Calculated results with some random noise added

4H-CSi, Cl substitutional on C complexed with an Al substitutional on Si; approximate HSE06; pairing energy (isolated defects minus complex) for Fermi energy at the conduction band edge 0.58 eV
α-Al2O3 in R-3c, Mg on Al's site next to Ti on Al's site; approximate HSE06; (2-/-) level's depth below the conduction band minimum 1.3 eV
monoclinic HfO2, interstitial Li atom complexed with a Sn substitutional on Hf; approximate HSE06; pairing energy (isolated defects minus complex) for Sn_Hf^0 + Li_i^+ ⇌ (Sn_Hf–Li_i)^+ 0.2 eV
α-quartz O2Si, vacancy on the Si sublattice complexed with a C substitutional on Si; approximate HSE06 (remark: C_Si–v_Si(0) may not be converged; C_Si–v_Si can rearrange into a lower defect); pairing energy (isolated defects minus complex) for neutral defects 0.72 eV
AsGa in #216, Be–vacancy pair moving on the Ga sublattice, zinc-blende, 4- charge state; approximate HSE06 (remark: The guest and the vacancy have formal charges of one sign, so they may repel, and be kept together only by the definition); migration barrier in all three dimensions 1.76 eV
hexagonal GaN, Mn substitutional on Ga complexed with a B substitutional on Ga; approximate HSE06; pairing energy (isolated defects minus complex) for Fermi energy at the conduction band edge 0.42 eV
tetragonal GeO2, interstitial H atom complexed with an As substitutional on Ge; approximate HSE06; pairing energy (isolated defects minus complex) for As_Ge^- + H_i^+ ⇌ (As_Ge–H_i)^0 1.27 eV
N4Si3 in #176, migration of the La interstitial, β-phase, 3+ charge state; approximate r2SCAN; migration energy barrier along the [0 0 1] direction 0.14 eV
wurtzite AlN in P63mc, Ca on Al's site next to interstitial H; approximate HSE06; pairing energy (isolated defects minus complex) for Fermi energy at the conduction band edge -0.5 eV
cubic diamond (C), substitutional O impurity complexed with a substitutional Mg impurity; approximate HSE06; (0/+) level relative to the valence band maximum 1.32 eV
HfO4Zr in #7, migration of the P interstitial, ordered ferroelectric, 1- charge state; approximate HSE06; migration energy barrier along the [0 0 1] direction 0.46 eV
La2O3 in P-3m1, S migration by the vacancy mechanism, hexagonal, on O's site, paired with a vacancy of O, charge 0; approximate r2SCAN (remark: At the highest saddle the closed shell isn't the lowest electronic state; In r2SCAN a state with 2 unpaired electrons is lower at the lowest form or the saddle, and no path was calculated in it); barrier to migration along the (0 0 1) plane 3.25 eV